# Approximate values from a learned model for known or invented materials (not simulated directly)

[ML-r2SCAN+rVV10] TiFeMoSe3S3 (P-6m2): bulk modulus K = 45 GPa